Surrogate-model predictions

ordered Hf0.5Zr0.5O2 (Pc, #7), P incorporated on the Hf sublattice paired with W incorporated on the Hf sublattice, an ordered alloy | estimated HSE (remark: shallow levels aren't counted) | (4-/5-) level relative to the valence band maximum 5.27 eV